Surrogate-model predictions

monoclinic zirconium dioxide in P2$_{1}$/c, No. 14, ($\mathrm{Zn_{Zr}}$ + $\mathrm{Li_{i}}$) complex by surrogate HSE (remark: shallow levels aren't counted) → (+/0) thermodynamic transition level above the valence band edge 0.97 eV